Estimates from a network trained on simulations (not calculations)

ML-r2SCAN run on HoNa3 [Cmcm] finished: resistivity ρ at 300 K = 25.4 uOhm cm
ML-r2SCAN run on InC2 [P-3m1] finished: resistivity ρ at 300 K = 9.1 uOhm cm
ML-r2SCAN run on YPdTl [P-62m] finished: resistivity ρ at 300 K = 52 uOhm cm
ML-r2SCAN run on Mn4GaPdPt3 [P-42m] finished: resistivity ρ at 300 K = 21.3 uOhm cm
ML-r2SCAN run on Zr5Ga2Ge [I4/mcm] finished: resistivity ρ at 300 K = 93 uOhm cm
ML-r2SCAN run on Ca2In9Sn9Rh4 [P6/mmm] finished: resistivity ρ at 300 K = 67 uOhm cm
ML-PBEsol with spin–orbit coupling run on La5Sn2Bi [I4/mcm] finished: resistivity ρ at 300 K = 161 uOhm cm
ML-PBEsol run on yttrium disilicide [I4_1/amd] finished: resistivity ρ at 300 K = 22.7 uOhm cm